# Estimates from a network trained on simulations for possibly hypothetical materials

crystal	theory	remark	n-SBH [eV]
TaN(10$\bar{1}$0) [P$\bar{6}$2m]/Rb$_2$Te(110) interface	ML-r2SCAN+rVV10 with HSE06 band edges	this method failed a lab check	0.55
YGe$_3$(010)/Zn$_3$P$_2$(001) interface	ML-r2SCAN+rVV10 with HSE06 band edges	this method failed a lab check	0.79
Ag(110)/NdAlO$_3$(10$\bar{1}$4) interface	ML-r2SCAN+rVV10 with HSE06 band edges	this method failed a lab check; 4f levels left out	1.76
WB$_2$(0001)/LiO(0001) interface	ML-r2SCAN+rVV10 with HSE06 band edges	this method failed a lab check	3.54